crystal; space group; functional; elastic constant (C13) [GPa]
Ti6Co5Ir; #162; ML-r2SCAN; 114
Y2PtAu; #38; ML-r2SCAN; 78
SrCr2(SeO3)4; #2; ML-r2SCAN+U; 37
FeIr4Sc3; #2; ML-r2SCAN; 138
Sc3RhAl3Ge2; P-62m; ML-r2SCAN; 68
KMgIn3; I-4m2; ML-r2SCAN; 18
CaPtIn6; #123; ML-r2SCAN; 50
CaGeF4; #14; ML-r2SCAN+U; 24
Tm2Ni3B6; #65; ML-r2SCAN; 111
Ti5Bi3N; #193; ML-r2SCAN; 64
Sr2Si8PPt62; #2; ML-r2SCAN; 184
SrPdAs; P63/mmc; ML-r2SCAN+rVV10; 37